# Neural-network predictions for known or invented materials (not first-principles results)

* Cu₂Ni₃Bi (space group R3̄m): ML-r²SCAN plasma frequency 4.25 eV
* Ag₂BeZrTe₄ (space group I4̄2m), T = 300 K: ML-r2SCAN+rVV10 isotopically pure lattice thermal conductivity 1.08 W/(m K)
* Fm3̄m LiI(100) grown on R3̄c InF₃(112̄0), lattice match 2: ML-r2SCAN+rVV10 (remark: this method failed a lab check) work of separation 0.72 J/m²
* Pb₂PaO₂(SeO₃)₂Cl(001) (space group P2₁), from the bulk band edges: ML-r²SCAN ionization potential 7.05 eV
* CuZn₃O₄(112̄0) (space group P3m1): ML-r²SCAN ionization potential 5.48 eV
* a-Hf₃₇Ge₁.₁O₃₂.₈N₂₉.₁: ML-r2SCAN with HSE06's shift (remark: a learned potential made the glass; this method failed a lab check) estimated Tauc gap 3.27 eV
* Pb-terminated PbTiO₃(100) with a Ru(0001) overlayer: ML-r2SCAN+rVV10 (remark: this method failed a lab check) work of separation 1.15 J/m²
* FeRh₅Cu₂(001) (space group I4/mmm): ML-r²SCAN surface energy 2.15 J/m2
* Ti₅Ru₄Fe (space group Fmmm): ML-r²SCAN plasma frequency 3.87 eV
* YCdInS₄ (space group Imma), vacant indium site (Vac(In)), at the chemical potential limit most favorable to the defect: ML-r2SCAN+rVV10 with HSE06 band edges (remark: further charges may be stable) formation energy with Fermi level in mid gap 2.86 eV
* P-3m1 PtTe2(0001) on F-43m AlP(110): ML-r2SCAN+rVV10 (remark: this method failed a lab check) work of separation 0.37 J/m²
* CoO-terminated PtCoO₂(011̄1) with a Cr(110) overlayer: ML-r2SCAN+rVV10 (remark: this method failed a lab check) work of separation 3.75 J/m²
* ZnTiO₃ (space group R3̄): ML-r2SCAN+U, with HSE06's ε∞ static dielectric constant 23.2
* BaInP (space group P3m1): ML-r2SCAN+rVV10 electron effective mass 0.51 m_e
* a-Al₁₇.₈Sc₁₃.₉Si₆.₉O₆₁.₄: ML-r²SCAN (remark: a learned potential made the glass) formation energy -3.28 eV/atom
* Ca₂CrNbO₆ (space group P2₁/c), T = 300 K: ML-r²SCAN isotopically pure lattice thermal conductivity 7.2 W/(m K)
* a-GeTeSe (atomic ratio Ge:Te:Se = 13:29:58): ML-r2SCAN with HSE06's shift (remark: a learned potential made the glass; this method failed a lab check) estimated Tauc gap 1.10 eV
* Ba₃P₂O₈ (space group P2/c): ML-r²SCAN mean linear thermal expansion at 300 K 14.3 ppm/K
* Ta5Mn4Ru (space group P4/mmm): ML-r²SCAN plasma frequency 3.86 eV
* VAu₂/InAs(110) Schottky junction: ML-r²SCAN interface energy 0.66 J/m²
* RbCu₃Pd₂(202̄1) (space group P6/mmm): ML-r²SCAN surface energy 0.85 J/m2
* Cd₂SnZrP₄ (space group I4̄): ML-r2SCAN and r2SCAN+rVV10 static dielectric constant 13.4
* Pd2N2O7 (space group C2/c): ML-r²SCAN hole mass 6.0 m_e
* La₂W₃O₁₂(0001) (space group P6₃/mmc): ML-r²SCAN ionization potential 7.96 eV